Estimates, from a fitted model

# ML-estimated electrical resistivity [μΩ cm]; ML-estimated ΔH_f [eV/atom]
iron antimonide Fe3Sb 82 -0.03
copper antimonide Cu3Sb 19.3 -0.03
intermetallic Sr3Cd (Pm-3m, cubic) 34.7 -0.15
intermetallic Y3Au 143 -0.50
Ce3In0.3Sn0.7C0.934N0.025 190 -0.63
O0.04Pd0.25Ir0.75Te2 (P-3m1, trigonal) 90 -0.29
zinc hafnium indium silicide ZnHfInSi 28.6 -0.40
intermetallic Li3Pb2 40.4 -0.34
intermetallic Ta0.9Zr0.1 28.7 -0.04
intermetallic Al3NiYb 36.9 -0.56
TaSi3Ru 66 -0.51
YIr2Fe2 83 -0.41
Sn0.9Si0.1As 45.9 -0.13
intermetallic SnPd2 28.3 -0.60
zirconium iron boride Zr7Fe3B8 58 -0.76
Zr3Sb3S2 115 -1.17
YbMg1.8Gd0.2Si2 109 -0.51
intermetallic CaCu4In8 19.8 -0.17
intermetallic Mg2Sc9Ru4 61 -0.41
Sr2LiSi2In 100 -0.46
intermetallic ErAl2W5 55 -0.12
intermetallic CeNiIn3.89Zn0.11 35.3 -0.44
platinum manganese oxide PtMnO2 10.3 -1.38
palladium rhodium sulfide PdRhS2 (R-3m, rhombohedral) 52 -0.46
SBi3 137 -0.16
V3Pt5 40.1 -0.38
titanium zirconium boride Ti0.02Zr0.98B2 8.9 -1.07
YV11Mo 89 -0.02
platinum boride Pt2B 20.1 -0.21
Gd26Si9Cu8 176 -0.53
intermetallic MgNiBi 17.7 -0.22
rhenium antimonide Re3Sb7 142 0.02